A fitted model's guesses for real and hypothetical materials:

[ML-DFT-r2SCAN] SrCa3Ge48Pt16 (P4/nmm): formation enthalpy = -0.31 eV/atom
[ML-r2SCAN+rVV10 with HSE06 band edges] Pmn2_1 Cu2MgSiSe4 (010)/Fm-3m TmN (100) interface (remark: 4f levels left out): ΔEv (Cu2MgSiSe4 relative to TmN) = -0.75 eV
[ML-DFT-r2SCAN] Rb2Sn(IO3)6 (R-3): compression modulus = 28.4 GPa
[ML-DFT-HSE06] palladium tetrafluoride (Fdd2), O-for-F substitution (remark: further charges may be stable): acceptor level (0/-) above Ev = 2.67 eV
[ML-DFT-r2SCAN] InGaS2 (C2/c): electronic contribution to the dielectric constant = 7.72
[ML-DFT-r2SCAN] KTlInBiTe4 (C2), at 300 K: phonon thermal conductivity of the isotopically pure crystal = 0.41 W m⁻¹ K⁻¹
[an ML model of the study of a defect (r2SCAN+rVV10, against HSE06's band edges, with one trapped carrier's self-interaction removed)] MgSnSe2 (Pnma), N-for-Se substitution (remark: further charges may be stable): ΔEf of the defect at midgap under optimal growth conditions for its formation = 1.54 eV
[ML-DFT-HSE06] RbV2TaSe4 (Ama2): predicted band gap = 1.05 eV
[ML-r2SCAN+rVV10] CuAu (101)/RhSi (110) (remark: this method failed a lab check): W_sep = 2.52 J/m²
[ML-DFT-r2SCAN] melt-quenched amorphous Ge0.22As0.15Sb0.29Se0.34 (remark: a learned potential made the glass): static k value = 23.1
[ML-DFT-r2SCAN] K2Li2Te3SeS4 (P4mm): electronic contribution to the dielectric constant = 7.58
[ML-DFT-r2SCAN] Na2TiNb6Ga2O21 (Pnnm) (remark: without LO-TO splitting): highest-frequency Γ mode without LO–TO splitting = 936 cm^-1
[ML-r2SCAN with HSE06 band edges] interface between Ta3B4 and AlAs (001) (remark: this method failed a lab check): Ec − EF at the interface = 0.86 eV
[ML-r2SCAN+rVV10] melt-quenched amorphous Zr0.76Nb0.24O2.12 (remark: a learned potential made the glass): ΔEf = -3.45 eV/atom
[ML-r2SCAN+rVV10] melt-quenched amorphous Si–C–H (53 at.% Si, 29 at.% C and 18 at.% H, 2.169 g/cc) (remark: a learned potential made the glass): tensile modulus = 118 GPa
[ML-RPBE] Bi32O31 (P2/m), (001) surface: RPBE adsorption energy of C = 4.29 eV